Estimates for ideal, clean interfaces

| formula | functional | ideal work of separation (W_sep) [J m⁻²] |
|---|---|---|
| WN(10-10) (P-6m2)/Hf2S(10-12) (P6_3/mmc) stack | ML-r2SCAN+rVV10 | 3.85 |
| SmRh(111) (Pm-3m)/GdSb(100) (Fm-3m) stack | ML-r2SCAN+rVV10 | 2.13 |
| FeSe2(101) (Pnnm)/KNbO3(100) (Amm2) stack | ML-r2SCAN+rVV10 | 0.3 |
| AgCoO2(0001) (P6_3/mmc)/Si3N4(10-10) (P6_3/m) stack | ML-r2SCAN+rVV10 | 1.79 |